Machine-learning estimates, not calculations

La(111) on CaWO4(001) (scheelite structure) was studied in estimated r2SCAN+rVV10 (remark: this method failed a lab check: a work of adhesion's change between two substrates), where its ideal work of separation (W_sep) equals 1.16 J/m^2. Within estimated r2SCAN+rVV10, a tetragonal NaMgAs(101)/hexagonal MoTe2(0001) stack is found to have a separation work of 0.36 J/m^2. Within estimated r2SCAN+rVV10, an A15 Nb3Au(111)/wurtz-stannite Cu2MgSiS4(010) stack (remark: this method failed a lab check: work of separation) is found to have a separation work of 1.89 J/m^2. P63/mmc NiAs(10-11) on P63/mcm Y5Si3(10-10) was studied in estimated r2SCAN+rVV10, where its separation work equals 3.3 J/m^2. a fcc Au(110)/cubic HoTl(100) stack was studied in estimated r2SCAN+rVV10, where its separation work equals 3.52 J/m^2. Within estimated r2SCAN+rVV10, a rhombohedral LaAlO3(11-20)/rhombohedral RbHoO2(10-14) stack is found to have a separation work of 1.09 J/m^2. a hexagonal LaGa2(10-12)/rhombohedral KErTe2(10-11) stack was studied in estimated r2SCAN+rVV10 (remark: this method failed a lab check: work of separation), where its separation work equals 1.01 J/m^2. Within estimated r2SCAN+rVV10, an α-Mg3Sb2(0001)/cubic LaAlO3(110) stack is found to have a separation work of 1.25 J/m^2. a tetragonal TiGa3(001)/cubic FeNi3(100) stack was studied in estimated r2SCAN+rVV10, where its separation work equals 4.72 J/m^2. Within estimated r2SCAN+rVV10, a rhombohedral Sb(0001)/hexagonal CuS(0001) stack is found to have a separation work of 0.73 J/m^2. a MAX-phase Zr2InN(0001)/MAX-phase V2GaC(0001) stack was studied in estimated r2SCAN+rVV10, where its separation work equals 4.49 J/m^2. a chalcopyrite CuInTe2(001)/half-Heusler LiAlSi(100) stack was studied in estimated r2SCAN+rVV10, where its separation work equals 2.03 J/m^2. a tetragonal K2HgO2(001)/orthorhombic CoAsS(010) stack was studied in estimated r2SCAN+rVV10, where its separation work equals 0.38 J/m^2. Within estimated r2SCAN+rVV10, a fcc Al(111)/wurtz-stannite Cu2CdSiS4(010) stack (remark: this method failed a lab check: work of separation) is found to have a separation work of 0.77 J/m^2. a rhombohedral As(0001)/rhombohedral RbLaO2(0001) stack was studied in estimated r2SCAN+rVV10 (remark: this method failed a lab check: work of separation), where its separation work equals 0.28 J/m^2. Within estimated r2SCAN+rVV10, a fcc Ag(111)/cubic CdS(100) stack (remark: this method failed a lab check: work of separation) is found to have a separation work of 0.86 J/m^2. Within estimated r2SCAN+rVV10, CuAu(101)/rutile-structured GeO2(110) (remark: this method failed a lab check: a work of adhesion's change between two substrates) is found to have an ideal work of separation (W_sep) of 0.92 J/m^2. Within estimated r2SCAN+rVV10, an orthorhombic Rb2S3(010)/tetragonal Sr3Ti2O7(001) stack is found to have a separation work of 0.45 J/m^2. a delafossite PtCoO2(0001)/fcc Pb(111) stack was studied in estimated r2SCAN+rVV10, where its separation work equals 3.82 J/m^2. Pm-3n Mo3Ge(111) on Fm-3m Co2MnSi(111) was studied in estimated r2SCAN+rVV10, where its separation work equals 5.31 J/m^2. Within estimated r2SCAN+rVV10, a tetragonal NbP(001)/D022 NbGa3(112) stack is found to have a separation work of 4.09 J/m^2. Within estimated r2SCAN+rVV10, a tetragonal ZrS(001)/cubic YSb(100) stack is found to have a separation work of 0.51 J/m^2. Au(001)/YF3(010) was studied in estimated r2SCAN+rVV10 (remark: this method failed a lab check: a work of adhesion's change between two substrates), where its ideal work of separation (W_sep) equals 0.39 J/m^2. Within estimated r2SCAN+rVV10, Fm-3m La(100) on P63mc BeO(10-10) (remark: this method failed a lab check: work of separation) is found to have a separation work of 1.01 J/m^2.